Estimates for ideal, clean interfaces

| Formula | Functional | Remark | Work of separation (WoS) [J m-2] |
|---|---|---|---|
| orthorhombic PdSe2 (001)/orthorhombic SrSnO3 (010) interface | ML-r2SCAN+rVV10 | - | 0.64 |
| orthorhombic ZrGeTe4 (010)/orthorhombic Sr2PdO3 (001) interface | ML-r2SCAN+rVV10 | - | 0.35 |
| cubic Ca3BiN (100)/orthorhombic YF3 (010) interface | ML-r2SCAN+rVV10 | - | 0.62 |
| cubic Tl2PtCl6 (111)/cubic CdF2 (111) interface | ML-r2SCAN+rVV10 | - | 0.36 |
| I4/mmm Ba4Sb2O(001) on F-43m ZnTe(100) | ML-r2SCAN+rVV10 | - | 0.82 |
| orthorhombic Zr3AlN (021)/tetragonal HfSiS (001) interface | ML-r2SCAN+rVV10 | - | 1.93 |
| tetragonal Ba2Nb5O9 (001)/cubic HfN (100) interface | ML-r2SCAN+rVV10 | - | 1.5 |
| hexagonal NbSe2 (0001)/6H SiC (0001)B interface | ML-r2SCAN+rVV10 | this method failed a lab check: work of separation | 1.09 |